Neural-network predictions for known or invented materials:

PdTi3O8 (space group P2) by ML-DD-r2SCANH with spin-orbit coupling => excess of the least direct gap over the band gap by DD-r2SCANH 0.050 eV